# Predictions of a model fitted to DFT for real and hypothetical materials (not simulated directly)

crystal & symmetry & system & method & remark & result \\
\hline
NiAl(110) in contact with ZnAl$_{2}$O$_{4}$(001) & - & - & ML-r2SCAN+rVV10 & this method failed a lab check & interfacial work of separation 0.91 J/m^2 \\
La$_{3}$Se$_{4}$/β-Ga$_{2}$O$_{3}$(001) Schottky contact & - & - & ML-r2SCAN with HSE06 band edges & this method failed a lab check & E$_{c}$ − E$_{F}$ at the interface -0.11 eV \\
non-crystalline tantalum gallium oxynitride (Ta$_{0.89}$Ga$_{0.11}$O$_{1.073}$N$_{0.878}$) & - & - & ML-r2SCAN+rVV10 & a learned potential made the glass & mass density ρ$_{m}$ 8.53 g/cm^3 \\
ScTaO$_{4}$ (scandium tantalate) & I4$_{1}$/a & neutral V$_{O}$, oxygen chemical potential at its upper limit & ML-DFT (r2SCAN) & - & formation energy 6.36 eV \\
Al1 Cl7 Se1 & P1 & - & ML-r2SCAN and r2SCAN+rVV10 & - & ε$_{∞}$ 3.18 \\
C$_{5}$H$_{8}$Br$_{4}$O$_{4}$ & Cc & - & ML-r2SCAN+rVV10 & - & bulk modulus 13.3 GPa \\
amorphous Si14As24Sb11Te39S12 & - & - & an ML model of a learned potential & - & ρ$_{mass}$ 4.57 g/cm^3 \\
Li2 Mo1 S4 Sn1 & C2 & - & ML-r2SCAN+rVV10 & - & bulk modulus 49.8 GPa \\
Ac1 Al4 Ni1 & P-62m & Al_Ni + Ni_Al antisite pair, charge: 0 & ML-DFT (r2SCAN) & - & formation energy of a close antisite pair 1.23 eV \\
non-crystalline AlBO$_{x}$ (Al:B = 58:42) & - & - & ML-r2SCAN+rVV10 & a learned potential made the glass & mass density ρ$_{m}$ 2.66 g/cm^3 \\
Ag5 Ga5 Mg10 Zn4 & C2/m & - & ML-r2SCAN+rVV10 & - & ΔE$_{f}$ -0.10 eV/atom \\
C8 N8 Ni2 Ti1 & I4/mcm & Ni_Ti + Ti_Ni antisite pair, charge: 0 & ML-DFT (r2SCAN) & - & formation energy of a close antisite pair 2.18 eV \\